Estimates, from a fitted model

ML-estimated Poisson's ratio σ
Pr2ScTaO7 = 0.27
LuRh<sub>3</sub>C = 0.33
Zr0.7Lu0.3C0.96 = 0.19
Ni<sub>5</sub>In = 0.32
Pr0.7Ti0.3 = 0.30
Sr<sub>3</sub>Al(CN)<sub>3</sub> = 0.31
IrMnSb<sub>2</sub> (I4/mmm, #139) = 0.30
SrO<sub>3</sub> (R-3m, #166) = 0.29
BaSrAuO = 0.30
Br2Ge2S = 0.26
MgFe<sub>2</sub> = 0.28
MnSiPd = 0.32
Cu<sub>2</sub>Ga<sub>0.17</sub>Ge<sub>0.83</sub>Se<sub>3</sub> = 0.28
ErSb<sub>2</sub>Ni = 0.31
Sc<sub>0.946</sub>Fe<sub>3.834</sub>Pd<sub>0.1</sub>Al<sub>8</sub> = 0.22
CaY<sub>2</sub> (P6<sub>3</sub>/mmc, #194) = 0.27